A fitted model's guesses for real and hypothetical materials (not first-principles results).

When orthorhombic Au4Hf3Ni8Y9 [Pmn2_1] is calculated with ML-r2SCAN, the reflectance (λ = 633 nm) is 54.8 %.
When orthorhombic AgGaSrZr2 [Imm2] is calculated with ML-r2SCAN, the reflectance (λ = 633 nm) is 52.7 %.
We ran ML-r2SCAN on hexagonal Ni6ScSi4 [P-6m2] and found that its reflectance (λ = 633 nm) is 49.4 %.
When hexagonal BGe2Pd3Sc3 [P6/mmm] is calculated with ML-r2SCAN, the reflectance (λ = 633 nm) is 46.8 %.
When orthorhombic Mg4MnZn [Pmma] is calculated with ML-r2SCAN, the reflectance (λ = 633 nm) is 73.2 %.
We ran ML-r2SCAN on orthorhombic In4NdNi [Cmcm] and found that its reflectance (λ = 633 nm) is 60.4 %.
We ran ML-r2SCAN on tetragonal AlAuRh [I4mm] and found that its reflectance (λ = 633 nm) is 60.0 %.
When tetragonal Au5Pd4Zn [P4/mmm] is calculated with ML-r2SCAN, the reflectance (λ = 633 nm) is 63.0 %.